Values estimated by a neural network (not simulated directly):

WSi₂N₄ monolayer contacted by Pt₃Sn(111) was studied in ML-r2SCAN+rVV10 with HSE06 band edges (remark: this method failed a lab check), where its electron injection barrier equals 1.56 eV.
Within ML-r2SCAN+rVV10 with HSE06 band edges, WSSe monolayer (Se side down) contacted by Ti₂CCl₂ (remark: this method failed a lab check) is found to have an electron injection barrier of 1.45 eV.
GeSe monolayer contacted by Ta(110) was studied in ML-r2SCAN+rVV10 with HSE06 band edges (remark: this method failed a lab check), where its electron injection barrier equals 1.06 eV.
SnS₂ monolayer contacted by Td-MoTe₂ was studied in ML-r2SCAN+rVV10 with HSE06 band edges (remark: this method failed a lab check), where its electron injection barrier equals 0.27 eV.
PdSe₂ monolayer contacted by Cu(110) was studied in ML-r2SCAN+rVV10 with HSE06 band edges (remark: this method failed a lab check), where its electron injection barrier equals 0.87 eV.
Within ML-r2SCAN+rVV10 with HSE06 band edges, WSSe monolayer (Se side down) contacted by CoSi₂(110) (remark: this method failed a lab check) is found to have an electron injection barrier of 1.10 eV.
Within ML-r2SCAN+rVV10 with HSE06 band edges, ZrSe₂ monolayer contacted by Hf(100) (remark: this method failed a lab check) is found to have an electron injection barrier of 0.39 eV.
arsenene monolayer contacted by CoSi₂(110) was studied in ML-r2SCAN+rVV10 with HSE06 band edges (remark: this method failed a lab check), where its electron injection barrier equals 0.74 eV.
α-In₂Se₃ monolayer (tetrahedral In down) contacted by PtTe₂ was studied in ML-r2SCAN+rVV10 with HSE06 band edges (remark: this method failed a lab check), where its electron injection barrier equals 0.39 eV.
ZrS₂ monolayer contacted by ZrSiSe was studied in ML-r2SCAN+rVV10 with HSE06 band edges (remark: this method failed a lab check), where its electron injection barrier equals 0.28 eV.
Within ML-r2SCAN+rVV10 with HSE06 band edges, PbI₂ monolayer contacted by Ti₂CCl₂ (remark: this method failed a lab check) is found to have an electron injection barrier of 0.56 eV.
Within ML-r2SCAN+rVV10 with HSE06 band edges, phosphorene monolayer contacted by Bi(0001) (remark: this method failed a lab check) is found to have an electron injection barrier of 0.48 eV.
monolayer PdSe2 on Sb(0001) was studied in ML-r2SCAN+rVV10 with HSE06 band edges (remark: this method failed a lab check), where its electron injection barrier equals 0.77 eV.
monolayer h-BN on ZrC(100) was studied in ML-r2SCAN+rVV10 with HSE06 band edges (remark: this method failed a lab check), where its electron injection barrier equals 2.40 eV.
Within ML-r2SCAN+rVV10 with HSE06 band edges, PtTe₂ monolayer contacted by Au(100) (remark: this method failed a lab check) is found to have an electron injection barrier of 0.79 eV.
monolayer PdSe2 on Rh(111) was studied in ML-r2SCAN+rVV10 with HSE06 band edges (remark: this method failed a lab check), where its electron injection barrier equals 1.02 eV.
α-In₂Se₃ monolayer (tetrahedral In down) contacted by Pb(100) was studied in ML-r2SCAN+rVV10 with HSE06 band edges (remark: this method failed a lab check), where its electron injection barrier equals 0.16 eV.
TiS₃ monolayer contacted by Pt(100) was studied in ML-r2SCAN+rVV10 with HSE06 band edges (remark: this method failed a lab check), where its electron injection barrier equals 0.18 eV.
Within ML-r2SCAN+rVV10 with HSE06 band edges, BiOCl monolayer contacted by Ti₃C₂Cl₂ (remark: this method failed a lab check) is found to have an electron injection barrier of -0.02 eV.
Within ML-r2SCAN+rVV10 with HSE06 band edges, monolayer GaSe on PtTe (remark: this method failed a lab check) is found to have an electron injection barrier of 1.36 eV.
Within ML-r2SCAN+rVV10 with HSE06 band edges, monolayer Sb2Te3 on RuAl(110) (remark: this method failed a lab check) is found to have an electron injection barrier of -0.14 eV.
monolayer MoSe2 on Ti(10-11) was studied in ML-r2SCAN+rVV10 with HSE06 band edges (remark: this method failed a lab check), where its electron injection barrier equals 0.88 eV.
Within ML-r2SCAN+rVV10 with HSE06 band edges, α-In₂Se₃ monolayer (octahedral In down) contacted by Ir(111) (remark: this method failed a lab check) is found to have an electron injection barrier of -0.28 eV.
BiOCl monolayer contacted by Zn(101̄0) was studied in ML-r2SCAN+rVV10 with HSE06 band edges (remark: this method failed a lab check), where its electron injection barrier equals -0.22 eV.
Within ML-r2SCAN+rVV10 with HSE06 band edges, monolayer SnS2 on Al(100) (remark: this method failed a lab check) is found to have an electron injection barrier of 0.71 eV.
Within ML-r2SCAN+rVV10 with HSE06 band edges, MoSi₂N₄ monolayer contacted by Ag(111) (remark: this method failed a lab check) is found to have an electron injection barrier of 0.12 eV.
GaTe monolayer contacted by Pd(110) was studied in ML-r2SCAN+rVV10 with HSE06 band edges (remark: this method failed a lab check), where its electron injection barrier equals 0.98 eV.
Within ML-r2SCAN+rVV10 with HSE06 band edges, PdSe₂ monolayer contacted by Ta₂Se (remark: this method failed a lab check) is found to have an electron injection barrier of 0.60 eV.
Within ML-r2SCAN+rVV10 with HSE06 band edges, SnO monolayer contacted by Sb(0001) (remark: this method failed a lab check) is found to have an electron injection barrier of 1.86 eV.
Within ML-r2SCAN+rVV10 with HSE06 band edges, h-BN monolayer contacted by NiTe₂ (remark: this method failed a lab check) is found to have an electron injection barrier of 3.41 eV.
Bi₂Se₃ monolayer contacted by Pd(110) was studied in ML-r2SCAN+rVV10 with HSE06 band edges (remark: this method failed a lab check), where its electron injection barrier equals -0.43 eV.
monolayer MoS2 on Ni(111) was studied in ML-r2SCAN+rVV10 with HSE06 band edges (remark: this method failed a lab check), where its electron injection barrier equals 0.77 eV.